All results below come from a machine-learned surrogate that estimates what the named method would give; none is a calculation or measurement. Some random noise has been added.

For the interface between Cr(110) and TiB(101) containing 11.5 atoms/nm² of N (remark: this method has passed no lab check, and failed one on pairs that react), the ML-predicted r2SCAN+rVV10 relaxed film-substrate work of separation is 3.3 J/m2.
The ML-predicted r2SCAN+rVV10 functional places the relaxed work of separation for Pd(001) in contact with PbF2(111) across an interface containing B at 2/3 monolayer coverage (remark: this method failed a lab check: a work of adhesion's change between two substrates) at 0.61 J/m2.
Evaluating the interstitial detachment energy (cost of moving the added interstitial far from the cluster, all species neutral) for an interstitial Ti atom held at a dopant-vacancy complex of composition BeV in diamond cubic Si (Fd-3m) with ML-predicted HSE gives 3.55 eV.
When a layer of Nb(110) on a substrate of La2O3(0001) with 3.2 atoms of S per square nanometre sandwiched between them (remark: this method failed a lab check: a work of adhesion's change between two substrates) is treated with ML-predicted r2SCAN+rVV10, the impurity-modified work of separation is 1.4 J/m2.
